Estimates from a network trained on simulations for real and hypothetical materials

When the Mo3B2(201) [P4/mbm]/KGeAs(10-10) [P63mc] interface is calculated with ML-r2SCAN+rVV10 with HSE06 band edges (remark: this method failed a lab check), the electron barrier height is 0.90 eV.

We ran ML-r2SCAN+rVV10 with HSE06 band edges on the Zr3Ge(100) [P42/n]/Gd2Ti2O7(110) [Fd-3m] interface (remark: this method failed a lab check; 4f levels left out) and found that its electron barrier height is 0.54 eV.